Estimates from a network trained on simulations for materials that may not exist (not simulated directly).

With ML-HSE06 + spin-orbit coupling, we obtain for an In₀.₆₂₅Al₀.₀₆₂₅Ga₀.₃₁₂₅P/Al₀.₂₅In₀.₇₅P heterostructure, pseudomorphic on GaAs(001) (remark: this method failed a lab check) a valence band step from the second layer to the first layer of 0.05 eV.